Machine-learning estimates, not calculations

| crystal | case | functional | remark | +1/0 transition level relative to the CBM (downward) [eV] |
|---|---|---|---|---|
| monoclinic HfO2 | single Lu atom replacing Hf immediately neighbouring one Fe atom in place of a host Hf atom | estimated HSE06 | shallow levels aren't counted | 5.21 |